Crystal & Space group & System & Functional & Remark & Result \\
\hline
La5Au2Bi3S2(01-14) & P-3m1, no. 164 & - & ML-DFT-r2SCAN & - & adsorption energy of H by r2SCAN -0.51 eV \\
Cs3SrBiZrTe3 & P-1 & - & ML-DFT-r2SCAN & - & mean electron mass 1.71 electron masses \\
Zr5Zn2Sb & I4/mcm & (211) surface & ML-DFT-r2SCAN & - & surface energy 1.67 J/m² \\
Mg8Ga7SbS16 & C2/m & (20-1) surface & ML-DFT-r2SCAN & - & surface energy 0.35 J/m² \\
amorphous Pr0.8Ga0.2O1.5 on GaN & - & - & ML-r2SCAN with hybrid band edges & a learned potential made the glass; this method failed a lab check; 4f levels left out & electron barrier 1.42 eV \\
Ga2CrO6 & P212121 & (010) surface & ML-DFT-r2SCAN & - & ionization potential 8.00 eV \\
Ag6U6HCl18 & P1, no. 1 & Ag/U site exchange, charge: 0 & ML-DFT-r2SCAN & - & energy to exchange two nearby atoms 1.46 eV \\
AgTiTa6S14 & P63/m, no. 176 & - & ML-DFT-r2SCAN & - & estimated band gap 0.00 eV \\
LaY11Al & C2/m, no. 12 & - & ML-DFT-r2SCAN & - & estimated band gap 0.00 eV \\
Sr2BeZrS5(010) & Cmc21, no. 36 & - & ML-DFT-r2SCAN & - & surface energy 0.55 J/m² \\
amorphous Al51Hf28Ge21 oxide & - & - & ML-DFT-r2SCAN & a learned potential made the glass & static dielectric constant 11.3 \\
a-Si-Ge-Y-O-N (cation ratio Si:Ge:Y = 64:27:9, N/(N+O) = 0.07) & - & - & ML-r2SCAN+rVV10 & a learned potential made the glass & formation energy -2.55 eV/atom \\
Sr3Tb8Fe6P18 & Pm, no. 6 & - & ML-DFT-r2SCAN & - & energy of formation -1.12 eV per atom \\
Hg2SeS(010) & Pna21, no. 33 & - & ML-DFT-r2SCAN & - & work function 5.29 eV \\
IrZn4(100) & I4/m, no. 87 & - & ML-DFT-r2SCAN & - & work function 4.09 eV \\
ZnS0.5Te0.5/In0.625Al0.375Sb on In0.5625Al0.4375Sb(001) & - & - & ML-HSE06 with spin–orbit coupling & this method failed a lab check & hole barrier from the first layer into the second -0.53 eV \\
CaCd2As2 (0001) (P-3m1)/Si (111) (Fd-3m) heterojunction, lattice match 3 & - & - & ML-r2SCAN+rVV10 with HSE06 band edges & - & valence offset (film less substrate) 0.16 eV \\
ZnIn2SSe3 & P1, no. 1 & Co_Zn & ML-r2SCAN+rVV10 with HSE06 band edges & further charges may be stable & transition level above valence band (0/-1) 2.04 eV \\
Ba2Sr2Te2SeS & I-42m, no. 121 & evaluated at temperature T = 300 K & ML-r2SCAN+rVV10 & - & isotopically pure lattice thermal conductivity 2.96 W/(m K) \\
Fe2NbN2 & P-3, no. 147 & - & ML-DFT-r2SCAN & - & mean linear thermal expansion at 300 K 8.0 ppm/K \\
LaRu2/O-terminated diamond (111) stack & - & - & ML-r2SCAN with HSE06 band edges & this method failed a lab check & electron barrier 4.20 eV \\
amorphous Mg65Fe35 oxynitride with 6% N & - & - & ML-r2SCAN with HSE06's shift & a learned potential made the glass; this method failed a lab check & estimated Tauc gap 3.86 eV \\
SrCa3CdO5 & R3m, no. 160 & - & ML-DFT-HSE06 & - & estimated band gap 4.08 eV \\
zirconium (Zr) & P63/mmc, no. 194 & silver dissolved at low concentration & ML-DFT-r2SCAN & - & heat of solution from its element 0.29 eV \\